According to ML-HSE, Al replacing Mg (Al_Mg) in Mg₃WO₆ (magnesium tungsten oxide) (space group R3̄) (remark: further charges may be stable) has a transition level below conduction band (+1/0) of 0.93 eV.
At the ML-r²SCAN+rVV10 with HSE06 band edges level, the Ca vacancy (V_Ca) in ordered CaSnAs₁.₅P₀.₅ (space group C2) (remark: further charges may be stable) shows a transition level below conduction band (+1/0) of 1.19 eV.
At the ML-HSE level, Fe replacing Ga (Fe_Ga) in AgGaTeSe (space group Cc) (remark: further charges may be stable) shows a transition level below conduction band (+1/0) of 1.47 eV.
According to ML-r²SCAN with HSE06 band edges, interstitial O in HfO2 (space group P21/c) (remark: further charges may be stable) has a transition level below conduction band (+1/0) of 4.78 eV.
At the ML-DD-RSH-CAM level, Al on Ti's site in NaLiTiS3 (space group P21/m) (remark: further charges may be stable) shows a transition level below conduction band (+1/0) of 1.51 eV.
According to ML-r²SCAN+rVV10 with HSE06 band edges, Br replacing S (Br_S) in SrZn₁₅S₁₆ (strontium zinc sulfide) (space group P2₁) (remark: further charges may be stable) has a transition level below conduction band (+1/0) of 0.08 eV.
According to ML-r²SCAN+rVV10 with HSE06 band edges, a Te-on-S antisite defect (Te_S) in SiTeS (space group P2₁/c) (remark: further charges may be stable) has a transition level below conduction band (+1/0) of 2.59 eV.
At the ML-r²SCAN with HSE06 band edges level, Ta on Si's site in MgCdSi2P4 (space group I-4) (remark: further charges may be stable) shows a transition level below conduction band (+1/0) of 0.99 eV.
According to ML-HSE, Zr on Y's site in Y4Si2O7S3 (space group I41/amd) (remark: further charges may be stable) has a transition level below conduction band (+1/0) of 0.94 eV.
At the ML-DD-RSH-CAM level, the N vacancy (V_N) in MgGa₂InN₄ (magnesium gallium indium nitride) (space group I4̄2m) (remark: further charges may be stable) shows a transition level below conduction band (+1/0) of 0.30 eV.
At the ML-HSE level, F on O's site in SrZr4(PO4)6 (space group R-3) (remark: further charges may be stable) shows a transition level below conduction band (+1/0) of 1.84 eV.
At the ML-r²SCAN with HSE06 band edges level, Ti replacing Al (Ti_Al) in Al₄SiO₈ (space group C2/m) (remark: further charges may be stable) shows a transition level below conduction band (+1/0) of 3.26 eV.
According to ML-HSE, Au on Zn's site in Hg2CdZnS4 (space group I-42m) (remark: further charges may be stable) has a transition level below conduction band (+1/0) of 0.90 eV.
According to ML-r²SCAN+rVV10 with HSE06 band edges, Ni replacing Cd (Ni_Cd) in CdTe (cadmium telluride) (space group F4̄3m) (remark: further charges may be stable) has a transition level below conduction band (+1/0) of 1.54 eV.
At the ML-DD-RSH-CAM level, Sb replacing Ba (Sb_Ba) in BaLa₂ZnS₅ (barium lanthanum zinc sulfide) (space group I4/mcm) (remark: further charges may be stable) shows a transition level below conduction band (+1/0) of 1.11 eV.
At the ML-DD-RSH-CAM level, H at an interstitial site (Hᵢ) in Zn₄As₂O₉ (space group P2₁) (remark: further charges may be stable) shows a transition level below conduction band (+1/0) of 0.64 eV.